Estimates from a network trained on simulations for known or invented materials

When Ra₁₀In₃Ga₂Br₅O₁₅ [#129] is calculated with ML-r2SCAN+rVV10, the compression modulus is 64 GPa.